formula & space group & case & functional & remark & result \\
\hline
BaMg₅Cd₂Te₂P₄ & No. 9 & calculated at 300 K & ML-r²SCAN+rVV10 & - & monoisotopic lattice thermal conductivity 1.5 W/m·K \\
CaMgGe & No. 62 & hydrogen interstitial (Hᵢ), at the chemical potential limit most favorable to the defect & ML-r²SCAN with HSE06 band edges & further charges may be stable & ΔHf (EF = E_VBM + Eg/2) 0.8 eV \\
amorphous Si–Mg–Ti–O–N (33.3 at.% Si, 2.7 at.% Mg, 2.3 at.% Ti, 37.7 at.% O and 24.1 at.% N) & - & - & ML-r2SCAN & a learned potential made the glass & predicted band gap (tail states included) 2.1 eV \\
HfO₂ with a crystalline Mo₃Be metal gate & - & - & ML-r2SCAN & a learned potential made the glass & unrelaxed work of adhesion 2.5 J m⁻² \\
Ag₃InHfO₅ (111) & No. 13 & - & ML-r2SCAN & - & surface energy per unit area 0.8 J m⁻² \\
AlScBi₂ & No. 194 & neutral aluminum monovacancy (V_Al), at the Al-rich extreme & ML-r2SCAN & - & energy of formation 0.5 eV \\
cubic BaF₂ (111) with a 4H-CdBr₂ (0001) [4H polytype] overlayer & - & - & ML-r²SCAN+rVV10 with HSE06 band edges & - & valence band step from BaF₂ to CdBr₂ 1.1 eV \\
PdSn₄/Ga₂AsP (110) Schottky contact & - & - & ML-r2SCAN & - & interfacial energy γ 0.7 J m⁻² \\
BaAl₂Te₄ & No. 115 & barium-on-aluminum antisite defect (Ba_Al) & ML-r²SCAN+rVV10 with HSE06 band edges & further charges may be stable & (0/−1) level relative to the valence band maximum 0.5 eV \\
Co0.45Ni0.17Ta0.09B0.29 glass & - & - & ML-r2SCAN & a learned potential made the glass & density ρ 9.5 g/cc \\
HfO₂ with a crystalline MoTc metal gate, with 2 O/nm² at the interface & - & - & ML-r2SCAN & a learned potential made the glass; this method failed a lab check & effective metal work function 4.3 eV \\
Ta₆GaBi (111) & No. 210 & - & ML-r2SCAN & - & surface energy per unit area 1.8 J m⁻² \\